Properties predicted by machine learning for possibly hypothetical materials.

We ran ML-r2SCAN+rVV10 on silicon zirconium aluminum oxynitride glass (Si₀.₅₄Zr₀.₂₆Al₀.₂O₁.₆₀₃N₀.₁₉₈) (remark: a learned potential made the glass) and found that its E_form is -2.92 eV/atom.
We ran ML-r2SCAN+rVV10 on amorphous In63Ga20Ba17 oxide (remark: a learned potential made the glass) and found that its E_form is -2.01 eV/atom.
When amorphous In64Mg36 oxide is calculated with ML-r2SCAN+rVV10 (remark: a learned potential made the glass), the E_form is -2.10 eV/atom.
When Ti₀.₆₅Mg₀.₁₇Ba₀.₁₂Bi₀.₀₆O₁.₆₈ glass is calculated with ML-r2SCAN+rVV10 (remark: a learned potential made the glass), the E_form is -3.20 eV/atom.
We ran ML-r2SCAN+rVV10 on Se₀.₆₉Sb₀.₁₇Ge₀.₁₄ glass (remark: a learned potential made the glass) and found that its E_form is -0.15 eV/atom.
We ran ML-r2SCAN+rVV10 on Si₀.₅₇P₀.₂₄Al₀.₁₉O₂.₀₂ glass (remark: a learned potential made the glass) and found that its E_form is -2.84 eV/atom.
When amorphous Ge77Si23 oxide is calculated with ML-r2SCAN+rVV10 (remark: a learned potential made the glass), the E_form is -2.01 eV/atom.
When C₀.₇₉O₀.₂₁ glass (ρ = 2.144 g/cm³) is calculated with ML-r2SCAN+rVV10 (remark: a learned potential made the glass), the E_form is -0.02 eV/atom.
We ran ML-r2SCAN on non-crystalline Co₀.₇₁Na₀.₂₃Cr₀.₀₆ (remark: a learned potential made the glass) and found that its E_form is 0.28 eV/atom.
When amorphous Ni37Hf35Al28 oxide is calculated with ML-r2SCAN+rVV10 (remark: a learned potential made the glass), the E_form is -3.03 eV/atom.
We ran ML-r2SCAN+rVV10 on Ge₀.₆₅Y₀.₂₁Bi₀.₁₄O₁.₈₂ glass (remark: a learned potential made the glass) and found that its E_form is -2.12 eV/atom.
When amorphous Ba55La45 oxide is calculated with ML-r2SCAN+rVV10 (remark: a learned potential made the glass), the E_form is -3.20 eV/atom.
We ran ML-r2SCAN+rVV10 on silicon hafnium oxynitride glass (Si₀.₆₁Hf₀.₃₉O₁.₃₁N₀.₄₆) (remark: a learned potential made the glass) and found that its E_form is -2.67 eV/atom.
We ran ML-r2SCAN+rVV10 on Al₀.₇₆Ti₀.₁₃La₀.₀₉Hf₀.₀₂Ox glass (remark: a learned potential made the glass) and found that its E_form is -3.32 eV/atom.
When In₀.₆₃Zn₀.₁₇Nb₀.₁₄Zr₀.₀₆O₁.₅₉ glass is calculated with ML-r2SCAN+rVV10 (remark: a learned potential made the glass), the E_form is -2.08 eV/atom.
We ran ML-r2SCAN+rVV10 on AlLaBOx glass (Al:La:B = 78:13:9) (remark: a learned potential made the glass) and found that its E_form is -3.25 eV/atom.
We ran ML-r2SCAN on Zr₀.₆₉Ni₀.₁₈N₀.₀₉Cu₀.₀₄ glass (remark: a learned potential made the glass) and found that its E_form is -0.39 eV/atom.
We ran ML-r2SCAN on non-crystalline Zr₀.₆₃Pd₀.₁₉Ir₀.₁₈ (remark: a learned potential made the glass) and found that its E_form is -0.54 eV/atom.
We ran ML-r2SCAN+rVV10 on Se₀.₇₄S₀.₁₆As₀.₁ glass (remark: a learned potential made the glass) and found that its E_form is 0.08 eV/atom.
We ran ML-r2SCAN+rVV10 on Al₀.₇₈H₀.₁₆N₀.₀₆ glass (ρ = 2.355 g/cm³) (remark: a learned potential made the glass) and found that its E_form is -0.01 eV/atom.
We ran ML-r2SCAN+rVV10 on Ga-N glass (10 at.% N, balance Ga, ρ = 2.250 g/cm³) (remark: a learned potential made the glass) and found that its E_form is 0.05 eV/atom.
When amorphous Ge10Ti90 is calculated with ML-r2SCAN+rVV10 (remark: a learned potential made the glass), the E_form is -0.08 eV/atom.
When silicon aluminum oxynitride glass (Si₀.₇₉Al₀.₂₁O₀.₆₁₇N₀.₈₅₂) is calculated with ML-r2SCAN+rVV10 (remark: a learned potential made the glass), the E_form is -1.83 eV/atom.
When Al₀.₇₃La₀.₂₇Ox glass is calculated with ML-r2SCAN+rVV10 (remark: a learned potential made the glass), the E_form is -3.40 eV/atom.